Learned estimates of DFT results (not calculations)

Within ML-HSE06 hybrid DFT, a H interstitial in Th5N4H8 in C2/c (remark: further charges may be stable) is found to have a (+1/0) thermodynamic transition level above the valence band edge of 1.97 eV.
amorphous Si62In25Hf13 oxide was studied in ML-r²SCAN+rVV10 (remark: a learned potential made the glass), where its elastic modulus (E) equals 78 GPa.
SmYbMn2Si4 in Pm was studied in ML-r2SCAN meta-GGA (remark: 4f levels left out), where its estimated energy gap equals 0.00 eV.
MgVO3(041) in Cmcm (from the bulk band edges) was studied in ML-r2SCAN meta-GGA, where its E_vac − E_VBM equals 4.86 eV.
Within ML-r2SCAN meta-GGA, amorphous Si55Sc45 oxynitride with 22% N (remark: a learned potential made the glass) is found to have a ΔE_f of -2.80 eV per atom.
The (101) surface of Ba3GeSe5 in Pnma was studied in ML-r²SCAN+rVV10, where its E_vac − E_VBM equals 4.31 eV.
Nb3Se4/SiGe (110) was studied in ML-r²SCAN with HSE06 band edges (remark: this method failed a lab check), where its Φ_Bn equals 0.58 eV.
BaPoO3(013) in Pnma was studied in ML-r2SCAN meta-GGA, where its surface formation energy equals 0.45 J/m^2.
Within ML-r2SCAN meta-GGA, Pt2Ti4VN4 in P2/m is found to have a G of 118 GPa.
Within ML-r²SCAN and r²SCAN+rVV10, In19SbAs6P12 in C2 is found to have a total (electronic + ionic) dielectric constant of 13.8.
Within ML-r²SCAN+rVV10, Ba6YHf4AgSeS15 in C2/c is found to have an effective mass (holes) of 1.31 mₑ.
Sr2Ca3V3O13 in P1 was studied in ML-r²SCAN+rVV10, where its effective mass (holes) equals 12.3 mₑ.